Within ML-r2SCAN+rVV10 with HSE06 band edges, CuPd(110) on CaMoO4(001) (scheelite structure) is found to have an n-type barrier height of 0.84 eV.